Estimated by a model fitted to DFT

crystal; theory; remark; result
Cu3Au-type HfIr₃(100) on top of CuAu-type NbIr(101); estimated r2SCAN+rVV10; -; ideal work of separation (W_sep) 5.7 J m⁻²
cubic YNiBi(100) on top of monoclinic HfO₂(111̄); estimated r2SCAN+rVV10; -; ideal work of separation (W_sep) 1.3 J m⁻²
hexagonal close-packed Os(101̄0) on top of hexagonal MnTe(101̄2); estimated r2SCAN+rVV10; this method failed a lab check: work of separation; ideal work of separation (W_sep) 2.4 J m⁻²
NiGe(011) (MnP structure) with a Cu₃Au(111) overlayer; estimated r2SCAN+rVV10; this method has passed no lab check, and failed one on pairs that react; separation work 2.3 J m⁻²